Machine-learning estimates, not calculations

Within estimated r2SCAN+rVV10, a film of P4/mmm PdHg (101) on Pm-3m PdCu<sub>3</sub> (110) is found to have a work of separation W<sub>sep</sub> of 2.48 J m⁻².